| Compound | Symmetry | Functional | Ionization energy [eV] |
|---|---|---|---|
| Na2Sn2Sr2O7(0001) | P-3, No. 147 | ML-r2SCAN meta-GGA | 4.53 |